A fitted model's guesses for materials that may not exist

We ran ML-r²SCAN+U on O<sub>5</sub>SiZr<sub>2</sub> in I4<sub>1</sub>/amd and found that its ΔH<sub>f</sub> is -3.28 eV per atom.
When SnI4 in P21/c is calculated with ML-r²SCAN+rVV10, the predicted band gap E<sub>g</sub> is 2.02 eV.
We ran ML-r²SCAN+rVV10 with HSE06 band edges on BeTe (110) on top of ferroelectric orthorhombic ZrO<sub>2</sub> (210) and found that its VBO (BeTe − ZrO<sub>2</sub>) is 3.71 eV.
When a H<sub>i</sub> center in Ag<sub>6</sub>O<sub>8</sub>SSi in I4<sub>1</sub>/amd is calculated with an ML model of the study of a defect (r²SCAN, against HSE06's band edges) (remark: further charges may be stable), the formation energy of the defect with the Fermi level at mid-gap, under growth conditions that favour it is 1.10 eV.
We ran ML-r²SCAN+rVV10 on ordered CsI<sub>0.4</sub>Cl<sub>0.6</sub> in C2/m and found that its hole effective mass is 5.0 m₀.
We ran ML-r²SCAN+rVV10 on non-crystalline silicon-boron-hydrogen (49 at.% Si, 35 at.% B and 16 at.% H, ρ = 2.183 g/cm³) (remark: a learned potential made the glass) and found that its E is 121 GPa.
We ran ML-DFT (r2SCAN) on ZrTa6TiFe5Au3 in P1 and found that its predicted band gap E<sub>g</sub> is 0.00 eV.
When an In<sub>0.9375</sub>Ga<sub>0.0625</sub>As<sub>0.625</sub>P<sub>0.375</sub>/AlAs heterostructure, strained to GaSb (001) is calculated with ML-HSE06 + spin-orbit coupling (remark: this method failed a lab check), the VBO (In<sub>0.9375</sub>Ga<sub>0.0625</sub>As<sub>0.625</sub>P<sub>0.375</sub> − AlAs) is 0.12 eV.
When a Lu/a-HfO<sub>2</sub> stack is calculated with ML-DFT (r2SCAN) (remark: a learned potential made the glass; this method failed a lab check), the effective workfunction Φ<sub>eff</sub> is 3.34 eV.
We ran ML-DFT (PBEsol) on As<sub>2</sub>Fe<sub>3</sub>Ga in R-3m and found that its predicted band gap E<sub>g</sub> is 0.00 eV.
We ran ML-r²SCAN with HSE06 band edges on an In<sub>Sn</sub> center in orthorhombic Ca<sub>2</sub>Sn (remark: further charges may be stable) and found that its acceptor level (0/1-) above E<sub>v</sub> is 0.08 eV.
When non-crystalline strontium silicon tantalum oxynitride (Sr<sub>0.4</sub>Si<sub>0.32</sub>Ta<sub>0.28</sub>O<sub>1.02</sub>N<sub>0.48</sub>) is calculated with an ML model of a learned potential, the ρ<sub>mass</sub> is 5.09 g/cm³.
When Al<sub>5</sub>C<sub>3</sub>N (0001) on top of CuInS<sub>2</sub> (101), lattice match 2 is calculated with ML-r²SCAN+rVV10 with HSE06 band edges, the VBO (Al<sub>5</sub>C<sub>3</sub>N − CuInS<sub>2</sub>) is 0.20 eV.
When a (011)-oriented surface of CO<sub>6</sub>Zr<sub>2</sub> in P2<sub>1</sub>/c is calculated with ML-DFT (r2SCAN), the specific surface energy is 0.84 J/m².
We ran ML-r²SCAN+rVV10 on Immm V3B4(001) on P63/mmc ZrNi3(10-10), fit 2 (remark: this method failed a lab check) and found that its ideal work of separation (W<sub>sep</sub>) is 4.73 J/m².
When Cs<sub>2</sub>HIS in P2<sub>1</sub>/m is calculated with ML-r²SCAN+rVV10, the predicted band gap E<sub>g</sub> is 3.94 eV.